Rough figures, taken from calculations and perturbed at random.

System: I-42m V3S(100) on F-43m GaN(110) (remark: this method failed a lab check: work of separation); functional: approximate r²SCAN+rVV10; interface separation energy: about 2.78 J/m².
The work of interfacial separation per unit area that approximate r²SCAN+rVV10 assigns to Li(110) in contact with B-terminated TiB2(0001) is 4.9 J/m².
Modelling TaAs(001) deposited on ferroelectric orthorhombic HfO2(100) (remark: this method failed a lab check: work of separation) with approximate r²SCAN+rVV10, one finds that the interface separation energy is 0.87 J/m².
The entry for TiN(001) on CoSi(001) (FeSi structure) records the approximate r²SCAN+rVV10 work of interfacial separation per unit area as about 1.86 J/m².
According to approximate r²SCAN+rVV10, the interface separation energy for Cmcm TiSi2(021) on P-3m1 HfS2(0001) (remark: this method failed a lab check: work of separation) equals about 0.50 J/m².
The approximate r²SCAN+rVV10 value of the interface separation energy for LaRu2(111) deposited on SrCu2O2(100) (remark: this method failed a lab check: work of separation) is about 2.71 J/m².
Method: approximate r²SCAN+rVV10; property: interface separation energy; structure: P63mc AlN(10-10) on Fm-3m ScN(100); value: 1.81 J/m².
In approximate r²SCAN+rVV10, the interface separation energy associated with IrSi(010) deposited on AlN(0001)A (remark: this method failed a lab check: work of separation) is 2.74 J/m².
Estimated interface separation energy for Fe(110) deposited on TiAl3(101) (approximate r²SCAN+rVV10): about 4.30 J/m².
Q: What is the approximate r²SCAN+rVV10 work of interfacial separation per unit area for In(101) in contact with La2SiO5(−101) (remark: this method failed a lab check: a work of adhesion's change between two substrates)? A: 0.78 J/m².
The interface separation energy obtained with approximate r²SCAN+rVV10 for ZrGe2(010) deposited on TiO2(112) [I41/amd] (remark: this method failed a lab check: work of separation) is 1.88 J/m².
Note on MnPt(110) deposited on SrSn(010): interface separation energy with approximate r²SCAN+rVV10 is about 1.8 J/m².
The interface separation energy obtained with approximate r²SCAN+rVV10 for Fd-3m MgAl2O4(111) on P3121 GeO2(10-10) is 2.71 J/m².
For Fe(110) in contact with Sc2Si2O7(111) (remark: this method failed a lab check: a work of adhesion's change between two substrates), the work of interfacial separation per unit area expected from approximate r²SCAN+rVV10 is about 1.32 J/m².
[approximate r²SCAN+rVV10] The interface separation energy for LuMg(110) deposited on Mo(110) is about 3.43 J/m².
System: NdZn(100) deposited on Mg2V2O7(001) (remark: this method failed a lab check: work of separation); functional: approximate r²SCAN+rVV10; interface separation energy: about 2.5 J/m².
The approximate r²SCAN+rVV10 work of interfacial separation per unit area for Au(111) in contact with ZnWO4(010) (remark: this method failed a lab check: a work of adhesion's change between two substrates) is 0.7 J/m².
